Machine-learning estimates, not calculations

formula & case & method & pair binding energy for $\mathrm{Fe_{Hf}}^{×}$ + $\mathrm{Sn_{Hf}}^{×}$ ⇌ ($\mathrm{Fe_{Hf}}$-$\mathrm{Sn_{Hf}}$)$^{×}$ (energy cost of separating the pair) [eV] \\
\hline
baddeleyite-type HfO$_2$ & Fe–Sn defect pair ($\mathrm{Fe_{Hf}}$–$\mathrm{Sn_{Hf}}$) & ML-HSE06 & 0.04 \\